amorphous Hf0.9Sr0.1O1.16N0.5/WSe2 monolayer heterojunction | ML-r2SCAN with hybrid band edges (remark: a learned potential made the glass; this method failed a lab check) | electron barrier 1.7 eV
amorphous As14Ge19Ga8S59 | ML-r2SCAN+D3 (remark: a learned potential made the glass) | formation energy -0.3 eV/atom
Mn2Br3Cl [#6] | ML-r2SCAN+rVV10 | mean electron mass 1.9 electron masses
Tl3ZrF7 [#157] | ML-hybrid DFT (HSE06) | electronic permittivity 3.0